Machine-learning estimates for materials that may not exist (not simulated directly)

When P42/mnm MoO2(100) on P6/mmm YGa2(0001) is calculated with ML-r2SCAN+rVV10 (remark: this method failed a lab check), the work of separation W$_{sep}$ is 3.3 J/m^2. We ran ML-r2SCAN+rVV10 on Fm-3m NaCl(100) on I4/mmm MoSi2(001) (remark: this method failed a lab check) and found that its work of separation W$_{sep}$ is 0.3 J/m^2. When MgWO$_{4}$(010)/Se(10-10) is calculated with ML-r2SCAN+rVV10 (remark: this method failed a lab check), the work of separation W$_{sep}$ is 0.3 J/m^2. We ran ML-r2SCAN+rVV10 on SrN$_{2}$O$_{6}$(111)/BaMg$_{2}$P$_{2}$(0001) (remark: this method failed a lab check) and found that its work of separation W$_{sep}$ is 0.4 J/m^2. We ran ML-r2SCAN+rVV10 on Zr$_{3}$AlN(001)/AlInP$_{2}$(100) [zincblende (110)] (remark: this method failed a lab check) and found that its work of separation W$_{sep}$ is 2.2 J/m^2. We ran ML-r2SCAN+rVV10 on Ia-3 Gd2O3(110) on Fm-3m CaO(100) (remark: this method failed a lab check) and found that its work of separation W$_{sep}$ is 1.1 J/m^2. We ran ML-r2SCAN+rVV10 on YPt$_{3}$(110)/ferroelectric orthorhombic HfO$_{2}$(100) (remark: this method failed a lab check) and found that its work of separation W$_{sep}$ is 1.9 J/m^2. When cubic C(111)/AgAlS$_{2}$(101) is calculated with ML-r2SCAN+rVV10 (remark: this method failed a lab check), the work of separation W$_{sep}$ is 2.2 J/m^2. When SnO(001)/Cu(100) is calculated with ML-r2SCAN+rVV10 (remark: this method failed a lab check), the work of separation W$_{sep}$ is 1.4 J/m^2. We ran ML-r2SCAN+rVV10 on tetragonal GeO$_{2}$(110)/Mg$_{2}$NF(001) (remark: this method failed a lab check) and found that its work of separation W$_{sep}$ is 1.2 J/m^2. When MgV$_{2}$O$_{6}$(001)/GeO$_{2}$(01-11) (P3$_{2}$21) is calculated with ML-r2SCAN+rVV10 (remark: this method failed a lab check), the work of separation W$_{sep}$ is 1.3 J/m^2. When Ca(111)/HfTe$_{2}$(0001) is calculated with ML-r2SCAN+rVV10 (remark: this method failed a lab check), the work of separation W$_{sep}$ is 1.3 J/m^2.